Learned estimates of DFT results for materials that may not exist (not first-principles results)

With ML-r²SCAN, we obtain for amorphous Si0.77Ta0.19Y0.04O1.311N0.51 (remark: a learned potential made the glass) a per-atom formation energy of -2.32 eV per atom. Calculations on amorphous Si19Sb10S71 with ML-r2SCAN+D3 (remark: a learned potential made the glass) yield a per-atom formation energy of -0.40 eV per atom. With ML-r2SCAN+D3, we obtain for amorphous As41Ge9Se50 (remark: a learned potential made the glass) a per-atom formation energy of -0.04 eV per atom. With ML-r²SCAN, we obtain for amorphous Si71Ta20Sc9 oxynitride with 39% N (remark: a learned potential made the glass) a per-atom formation energy of -2.15 eV per atom. With ML-r²SCAN, we obtain for amorphous Si0.49La0.42Ti0.09O0.99N0.533 (remark: a learned potential made the glass) a per-atom formation energy of -2.61 eV per atom. With ML-r²SCAN, we obtain for amorphous Si0.85Al0.15O1.424N0.334 (remark: a learned potential made the glass) a per-atom formation energy of -2.50 eV per atom. With ML-r²SCAN, we obtain for amorphous Si0.66Ta0.18Al0.16O1.834N0.117 (remark: a learned potential made the glass) a per-atom formation energy of -2.79 eV per atom. With ML-r2SCAN+D3, we obtain for amorphous Sb18Al12As64S6 (remark: a learned potential made the glass) a per-atom formation energy of -0.21 eV per atom. With ML-r²SCAN, we obtain for amorphous 66.7Al2O3-28.3SiO2-5TiO2 (mol%) (remark: a learned potential made the glass) a per-atom formation energy of -3.08 eV per atom. Calculations on amorphous Sb25As13Se34Te28 with ML-r2SCAN+D3 (remark: a learned potential made the glass) yield a per-atom formation energy of -0.04 eV per atom. Calculations on amorphous Si13Se57Te30 with ML-r2SCAN+D3 (remark: a learned potential made the glass) yield a per-atom formation energy of -0.09 eV per atom. With ML-r²SCAN, we obtain for amorphous 79.5SiO2-20.5Sc2O3 (mol%) (remark: a learned potential made the glass) a per-atom formation energy of -3.14 eV per atom. Calculations on amorphous Sb21Ge7Se72 with ML-r2SCAN+D3 (remark: a learned potential made the glass) yield a per-atom formation energy of -0.10 eV per atom. Calculations on amorphous As73Mg27 oxide with ML-r²SCAN (remark: a learned potential made the glass) yield a per-atom formation energy of -2.13 eV per atom. Calculations on amorphous As35Ge10Se55 with ML-r2SCAN+D3 (remark: a learned potential made the glass) yield a per-atom formation energy of -0.06 eV per atom. With ML-r2SCAN+D3, we obtain for amorphous Ga17S83 (remark: a learned potential made the glass) a per-atom formation energy of -0.17 eV per atom.